Estimates, from a fitted model

Columns: ML-estimated band gap [eV]; ML-estimated bulk modulus [GPa]; ML-estimated atomic volume [Å³]; ML-estimated Debye characteristic temperature [kelvins]; ML-estimated enthalpy of formation [eV/atom]
ZnAg2SnTe4 = 0.78, 39, 31.1, 172, -0.25
Fe₀.₀₅Er₀.₉₅H₂ClO₂ = 4.02, 63, 11.74, 348, -2.25
Ag₀.₉₈Rb₀.₀₂HgAsS₃ = 1.95, 31, 22.2, 166, -0.20
K₀.₉₈Cs₀.₀₂Br = 7.20, 15, 36.4, 167, -2.04
K₀.₁₁H₀.₁₅Mn₀.₉₉Mg₀.₀₁O₂.₀₅ = 1.31, 100, 11.16, 463, -1.91
Cs2BaV2O7 = 3.33, 32, 19.42, 231, -2.65
Gd₂TeO₅ = 4.17, 100, 15.06, 319, -2.88
Sc₅Gd₃O₁₂ [P1] = 5.80, 170, 12.71, 528, -3.90
BVPO₅ = 1.92, 110, 10.55, 608, -2.56
Al2CdGeAs4 = 1.64, 73, 23.5, 313, -0.35
AgH₈C₃O₃N₅ = 3.77, 16, 9.80, 256, -0.34
ScNb₂NO₅ = 2.52, 200, 11.27, 538, -2.86
Al0.98Ga0.02H3 = 4.01, 40, 8.85, 729, -0.02
Al₀.₉₉Ga₀.₀₁AgTe₂ [I-42d] = 2.20, 44, 29.5, 186, -0.44
NaScS₂O₅.₅₂F₀.₄₈ = 5.38, 42, 14.41, 387, -2.23
Li₃.₉₇Ga₁.₀₃TeO₆ = 4.72, 90, 9.52, 554, -2.07